A fitted model's guesses for possibly hypothetical materials (not simulated directly).

Compound & Symmetry & Method & Hole effective mass mh* [m₀] \\
\hline
Na3OI & Pm-3m & ML-r2SCAN+rVV10 & 4 \\
Gd2Te2ICl & Cm & ML-r2SCAN+rVV10 & 0.7 \\
KZnAsTe3 & P21/m & ML-r2SCAN+rVV10 & 0.8 \\
niobyl arsenate & P-1 & ML-r²SCAN & 4 \\
Na2Sr6Ge4O15 & P21/c & ML-r²SCAN & 11 \\
CaSm2Te4 & P-1 & ML-r²SCAN & 0.5 \\
RaPtPoO6 & P312 & ML-r²SCAN & 4 \\
Sr6YAg3Bi2S12 & P-1 & ML-r²SCAN & 0.9 \\
In7P5Te3 & R3m & ML-r2SCAN+rVV10 & 0.5 \\
ZnGaSnSb3 & I-4 & ML-r2SCAN+rVV10 & 0.26 \\
ScTa(AsO4)2(WO4) & Cc & ML-r²SCAN & 5 \\
Cu2SiSeO6 & Pmma & ML-r2SCAN+U & 7 \\
Na8Hf3TaF25 & P-1 & ML-r²SCAN & 26 \\
K2Mn3Cu3O12 & I-4m2 & ML-r2SCAN+U & 6 \\
P10H10N8 & P21/c & ML-r2SCAN+rVV10 & 2.4 \\
Ga3(TaO4)2(O2)4 & C2/m & ML-r2SCAN+U & 10 \\
La2ZnMoS6 & R-3 & ML-r²SCAN & 1.7 \\
GdTaS4 & P2/c & ML-r²SCAN & 0.8 \\
CaNi2F6 & P21 & ML-r2SCAN+U & 20 \\
nickel(II) selenite & P21/m & ML-r2SCAN+rVV10 & 3 \\
Ca2AlBiO6 & C2/m & ML-r²SCAN & 1.9 \\
Sr3ZrSe5 & I222 & ML-r²SCAN & 0.8 \\
C3H5N5O6 & P-1 & ML-r²SCAN & 9 \\
Tl2Bi2SnO6 & P-3 & ML-r²SCAN & 1.1 \\